Surrogate-model predictions

| crystal | symmetry | system | method | remark | result |
|---|---|---|---|---|---|
| 4H-SiC | - | chlorine substituting for carbon paired with a sulfur atom occupying a carbon site | estimated HSE06 | shallow levels aren't counted | 0/-1 level, VBM-referenced 3.02 eV |
| monoclinic Ga2O3 | - | nearest-neighbour configuration of one F atom in an interstitial position and a single Li atom replacing Ga | surrogate HSE06 | shallow levels aren't counted | ε(+1/0) above the valence band maximum 1.04 eV |
| wurtzite GaN | P63mc | Cu atom at an interstitial site beside a C_i interstitial | ML-predicted HSE06 | shallow levels aren't counted | energy of the 0/-1 transition above the valence band top 3.07 eV |
| monoclinic HfO2 | - | nearest-neighbor pair of a vacant Hf site and Al substituting for Hf | ML-HSE06 | shallow levels aren't counted | transition level above valence band (-3/-5) 2.46 eV |
| monoclinic ZrO2 | - | W-on-Zr substitution as a nearest neighbour of the Ni_i defect | ML-HSE06 | shallow levels aren't counted | transition level above valence band (+4/+3) 1.81 eV |